These calculated values have been blurred a little, so none is exact

formula  symmetry  system  functional  remark  result
4H-SiC  -  vacancy on the C site paired with a H interstitial  approximate HSE06  -  binding energy (positive if they attract) (between neutral defects) 3.35 eV
wurtzite GaN  -  C on Ga's site next to Cd on Ga's site  approximate HSE06  -  energy gain upon C_Ga(+1) + Cd_Ga(0) → C_Ga–Cd_Ga(+1) 1.34 eV
β-Si3N4  P63/m  nearest-neighbour pair of C at a site normally held by Si and a single O interstitial  approximate HSE06  some electrons of C_Si–O_i(-6) may be the host's own; C_Si–O_i(-6) may not be converged; C_Si–O_i can rearrange into a lower defect; C_Si(-4) can rearrange into a lower defect; some electrons of C_Si(-4) may be the host's own; C_Si(-4) may not be converged; the host may rearrange around O_i(-2)  stabilization energy of the pair in C_Si(-4) + O_i(-2) → C_Si–O_i(-6) -1.24 eV
m-HfO2  -  S_O substitution next to a S_O substitution  approximate HSE06  a level of S_O–S_O may be missing  association energy for S_O(-1) + S_O(0) → S_O–S_O(-1) 0.73 eV
diamond cubic Si  -  In_Si-Se_Si complex  approximate HSE06  -  charge-neutral pair binding energy 1.64 eV
germanium  -  Ga_Ge-S_Ge complex  approximate HSE06  -  binding energy (positive if they attract) (Ga_Ge(-1) + S_Ge(0) → Ga_Ge–S_Ge(-1)) 0.82 eV
α-quartz SiO2  -  single Ge atom replacing Si with P at a site normally held by Si as its nearest neighbour  approximate HSE06  -  binding energy, neutral complex from neutral partners 1.31 eV
alpha-Al2O3  -  empty Al lattice site directly beside one N atom in place of a host O atom  approximate HSE06  N_O–v_Al(-4) may not be converged; N_O–v_Al can rearrange into a lower defect; v_Al can rearrange into a lower defect  charge-conserving binding energy for N_O(-1) + v_Al(-3) → N_O–v_Al(-4) -1.49 eV